Estimates from a network trained on simulations for materials that may not exist

Within ML-r2SCAN, the amorphous Al2O3/Zr interface (remark: a learned potential made the glass) is found to have an unrelaxed W_sep of 3.53 J/m².